Machine-learning estimates, not calculations

Compound & Functional & Remark & Work of separation (WoS) [J/m^2] \\
\hline
rhombohedral HgIn (01-12)/monoclinic HfTe3 (001) stack & ML-r2SCAN+rVV10 & - & 0.67 \\
cubic CaO (100)/tetragonal Ga2AsP (001) [zincblende (100)] stack & ML-r2SCAN+rVV10 & - & 0.93 \\
hexagonal WC (10-10)/tetragonal BaTe3 (101) stack & ML-r2SCAN+rVV10 & this method failed a lab check: work of separation & 0.89 \\
PbFCl-type LaSF (001)/tetragonal WO3 (001) stack & ML-r2SCAN+rVV10 & - & 0.28 \\